Estimates for ideal, clean interfaces

Formula; Functional; Remark; Separation work [J m-2]
tetragonal HfO2(001)/orthorhombic LaAsTe(001) junction; ML-estimated r2SCAN+rVV10; -; 0.9
tetragonal Ni2B(101)/tetragonal Mo5Si3(100) junction; ML-estimated r2SCAN+rVV10; -; 4.7
hexagonal Pd2Si(11-21)/tetragonal MoO2(100) junction; ML-estimated r2SCAN+rVV10; -; 1.5
cubic SrPd2(111)/cubic CdTe(111)A junction; ML-estimated r2SCAN+rVV10; this method failed a lab check: work of separation; 1.4
cubic Laves phase ZrW2(111)/tetragonal TiH2(101) junction; ML-estimated r2SCAN+rVV10; -; 4.4
orthorhombic Nb2C(100)/cubic Fe3O4(111) junction; ML-estimated r2SCAN+rVV10; -; 3.8
marcasite-type NiSb2(010)/marcasite-type CuSe2(001) junction; ML-estimated r2SCAN+rVV10; -; 0.8
tetragonal TaP(103)/rhombohedral Bi4Se3(0001) junction; ML-estimated r2SCAN+rVV10; -; 0.7